{"compound": "Ca4Cu5Ge3", "space_group": "Cm, No. 8", "method": "ML-DFT (r2SCAN)", "estimated band gap [eV]": 0.00}